Machine-learning estimates, not calculations

{"formula": "Sr3GeO(100) on Sr2Nb2O7(010)", "xc": "ML-predicted r²SCAN+rVV10", "work per unit area to separate the interface into two free surfaces [J/m2]": 1.14}
{"formula": "Nb2GaC(0001) on CuAu3(111)", "xc": "ML-predicted r²SCAN+rVV10", "work per unit area to separate the interface into two free surfaces [J/m2]": 3.8}
{"formula": "K(110) bonded to PtSi(111)", "xc": "ML-predicted r²SCAN+rVV10", "remark": "this method has passed no lab check, and failed one on pairs that react", "reversible work per unit area to separate the interface into two free surfaces [J/m2]": 1.35}
{"formula": "cubic CdS(110) on SrS(100)", "xc": "ML-predicted r²SCAN+rVV10", "work per unit area to separate the interface into two free surfaces [J/m2]": 0.45}
{"formula": "P63/mmc Mg(10-11) on I-4 ZnAl2Te4(100)", "xc": "ML-predicted r²SCAN+rVV10", "remark": "this method failed a lab check: work of separation", "work per unit area to separate the interface into two free surfaces [J/m2]": 0.75}
{"formula": "PtAl(111) on YGa2(0001)", "xc": "ML-predicted r²SCAN+rVV10", "work per unit area to separate the interface into two free surfaces [J/m2]": 4.07}
{"formula": "Nb3Au(110) on Cs(110)", "xc": "ML-predicted r²SCAN+rVV10", "work per unit area to separate the interface into two free surfaces [J/m2]": 0.99}
{"formula": "P-4m2 HgCdTe2(001) [zincblende (100)] on Fm-3m NaI(110)", "xc": "ML-predicted r²SCAN+rVV10", "work per unit area to separate the interface into two free surfaces [J/m2]": 0.26}